Surrogate-model predictions for real and hypothetical materials.

Calculations on the (011) surface of CoBiSe (space group Cmcm) with ML-DFT (r2SCAN) yield a γ_surf of 0.35 J m⁻².

With ML-r2SCAN+rVV10 with HSE06 band edges, we obtain for P-3m1 TiTe2(0001) on R-3m Sb2Te2Se(0001) (remark: this method failed a lab check) an n-type Schottky barrier of 0.19 eV.

With ML-r2SCAN+rVV10 with HSE06 band edges, we obtain for hexagonal Hf (0001) on a tetragonal CuAlS₂ (101) substrate (remark: this method failed a lab check) an n-type Schottky barrier of 1.29 eV.

Calculations on CoAl(110) on Ga2O3(100) (β-gallia structure) with ML-r2SCAN+rVV10 with HSE06 band edges yield an n-type Schottky barrier of 0.31 eV.

With ML-r2SCAN+rVV10, we obtain for SrCaMgSbP (space group Cmc21) an electron effective mass of 0.36 m_e.

Calculations on amorphous Fe52B40Nb8 with ML-DFT (r2SCAN) (remark: a learned potential made the glass) yield a material density of 7.04 g/cc.

Calculations on orthorhombic Ga2 Pd3 Pt1 Sc2 (space group Pmc2₁, orthorhombic) with ML-DFT (r2SCAN) yield a shear modulus G of 39.0 GPa.

With ML-DFT (r2SCAN), we obtain for Y3IrC3 (space group Pmma) a plasma frequency of 2.65 eV.

Calculations on tetragonal Sc1 Zn11 (space group I4₁/amd, tetragonal) with ML-DFT (r2SCAN) yield a bulk elastic modulus of 97 GPa.

With ML-DFT (PBEsol), we obtain for Fe2Mo5Tc4RuZn2 (space group P4/mmm) a shear modulus G of 113 GPa.

Calculations on tetragonal Ca1 Cu2 Ga2 (space group I4/mmm, tetragonal) with ML-DFT (r2SCAN) (remark: without LO-TO splitting) yield a maximum zone-center phonon frequency (no LO-TO splitting) of 212 1/cm.

With ML-r2SCAN+U, we obtain for rhombohedral Al1 Co3 Cu4 O8 (space group R3̄m, rhombohedral) a shear modulus G of 78 GPa.

With ML-r2SCAN with HSE06's shift, we obtain for amorphous 47.4PbO–37TeO₂–15.6Y₂O₃ (mol%) (remark: a learned potential made the glass; this method failed a lab check) a predicted Tauc gap of 3.24 eV.

Calculations on Ba2ErGa2Sn10Rh3 (space group P-3m1) with ML-DFT (r2SCAN) yield a ΔE_f of -0.49 eV atom⁻¹.

Calculations on hexagonal B6 Hf1 V2 (space group P6/mmm, hexagonal) with ML-DFT (r2SCAN) yield a predicted band gap of 0.00 eV.

Calculations on tetragonal Be9 Rh2 Si2 (space group I4/mcm, tetragonal) with ML-DFT (r2SCAN) yield a shear modulus G of 112 GPa.

With ML-DFT (r2SCAN), we obtain for triclinic Ca1 Ga1 O5 Sb1 (space group P1, triclinic) an electron effective mass of 0.38 m_e.

With ML-DFT (r2SCAN), we obtain for orthorhombic Cd2 O3 Sr1 (100) (space group Cmc2₁, orthorhombic) a γ_surf of 0.72 J m⁻².

With ML-hybrid DFT (HSE06), we obtain for H in an interstitial position (Hᵢ) in trigonal ordered Hg₀.₅Cd₀.₅Te (space group P3m1, trigonal) (remark: further charges may be stable) a (+/0) level relative to the valence band maximum of 0.63 eV.

Calculations on monoclinic Al1 P2 S7 Tl1 (100) (space group C2, monoclinic) with an ML model of the study of adsorption in HSE06 (starting from r2SCAN's structures) yield a DFT-HSE06 adsorption energy of atomic hydrogen of 1.02 eV.

Calculations on amorphous SiO2/HfO2 with an oxide layer of 75% Gd and 25% W with ML-DFT (r2SCAN) (remark: a learned potential made the glass; this method failed a lab check; the HfO2 is largely crystalline) yield a threshold-voltage change (ΔV_TH) of -0.310 V.

With ML-r2SCAN+rVV10, we obtain for amorphous 81.7HfO₂–13Ta₂O₅–5.3La₂O₃ (mol%) (remark: a learned potential made the glass) an E of 130 GPa.

With ML-DFT (r2SCAN), we obtain for triclinic Hf1 La1 Sn3 (space group P1̄, triclinic) a shear modulus G of 35.5 GPa.

Calculations on monoclinic Bi2 Hf1 O10 Sc2 Ti1 (space group P2₁/c, monoclinic) with ML-PBEsol+U yield an ion-clamped dielectric constant of 5.95.